Estimates for ideal, clean interfaces

Formula & Theory & Remark & Work of separation [J/m²] \\
\hline
MoN(10−11) covered by Pb(001) & surrogate r2SCAN+rVV10 & this method has passed no lab check, and failed one on pairs that react & 1.6 \\
film of Pd$_3$B(001) on MgCl$_2$(0001) & surrogate r2SCAN+rVV10 & this method failed a lab check: work of separation & 0.3 \\
film of fcc Co(111) on InP(100) & surrogate r2SCAN+rVV10 & this method failed a lab check: work of separation & 2.5 \\
film of Ba$_2$PbO$_4$(001) on YPO$_4$(110) & surrogate r2SCAN+rVV10 & - & 0.7 \\
film of Ti$_2$C(110) on NbSe$_2$(0001) & surrogate r2SCAN+rVV10 & - & 2.7 \\
Rb2PtCl6 (100)/Sr2NI (0001) & surrogate r2SCAN+rVV10 & - & 0.3 \\
film of MgAu(100) on Au(111) & surrogate r2SCAN+rVV10 & - & 2.6 \\
Cmcm ScGe(111) on Fm-3m LaMg3(111) & surrogate r2SCAN+rVV10 & - & 1.7 \\
film of Ag(100) on Pt(111) & surrogate r2SCAN+rVV10 & - & 3.2 \\
film of Cu$_3$Sn(001) on ScSb(100) & surrogate r2SCAN+rVV10 & - & 1 \\
C2/m Ta2Te3(20-1) on Cmcm Y3Ge4(001) & surrogate r2SCAN+rVV10 & - & 0.9 \\
SrO(110) covered by La(001) & surrogate r2SCAN+rVV10 & this method failed a lab check: a work of adhesion's change between two substrates & 1.5 \\
film of PaIr$_3$(111) on V$_3$Ge(100) & surrogate r2SCAN+rVV10 & - & 4.3 \\
film of MgAl$_2$Se$_4$(0001) on AgCuS(001) & surrogate r2SCAN+rVV10 & - & 0.3 \\
Fd-3m Ge(100) on P4/nmm LaCuOSe(101) & surrogate r2SCAN+rVV10 & - & 1 \\
film of Co$_2$FeAl(111) on ZrTe$_2$(0001) & surrogate r2SCAN+rVV10 & - & 2.1 \\
TiN(001) covered by TiAl(101) & surrogate r2SCAN+rVV10 & this method has passed no lab check, and failed one on pairs that react & 2 \\
film of Co$_2$MnAl(110) on SrTa$_2$O$_6$(001) & surrogate r2SCAN+rVV10 & this method failed a lab check: work of separation & 1.3 \\
film of HfIr$_3$(111) on ThIr$_5$(0001) & surrogate r2SCAN+rVV10 & - & 5.7 \\
CaCO$_3$(10−14) covered by La(111) & surrogate r2SCAN+rVV10 & this method failed a lab check: a work of adhesion's change between two substrates & 0.8 \\
film of ZrH$_2$(101) on CuAu(110) & surrogate r2SCAN+rVV10 & - & 2.3 \\
film of Ca$_2$PI(10-14) on BaAu$_2$P$_4$(001) & surrogate r2SCAN+rVV10 & - & 0.9 \\
Pnma PtSi(011) on R-3m LiCoO2(0001) & surrogate r2SCAN+rVV10 & this method failed a lab check: work of separation & 0.8 \\
HfSi(210) covered by Ca(111) & surrogate r2SCAN+rVV10 & this method has passed no lab check, and failed one on pairs that react & 1.9 \\
film of Rb$_2$Se(111) on KMnF$_3$(111) & surrogate r2SCAN+rVV10 & - & 0.9 \\
film of Ti$_8$C$_5$(01-15) on Ta$_2$Se(001) & surrogate r2SCAN+rVV10 & - & 1.1 \\
film of HfB$_{12}$(110) on CuAlS$_2$(110) & surrogate r2SCAN+rVV10 & this method failed a lab check: work of separation & 2.1 \\
Pnma PtSi(011) on P42/mnm ZnF2(101) & surrogate r2SCAN+rVV10 & this method failed a lab check: work of separation & 1.1 \\
film of LuTaO$_4$(010) on K$_2$Se$_3$(100) & surrogate r2SCAN+rVV10 & - & 0.4 \\
film of CaWO$_4$(001) on SiO$_2$(001) [P4$_3$2$_1$2] & surrogate r2SCAN+rVV10 & - & 2.3 \\
film of ZrGe(001) on Ta$_5$B$_6$(010) & surrogate r2SCAN+rVV10 & - & 3.1 \\
P42/mnm TaO2(101) on Cmcm InVO4(010) & surrogate r2SCAN+rVV10 & this method failed a lab check: work of separation & 1.6 \\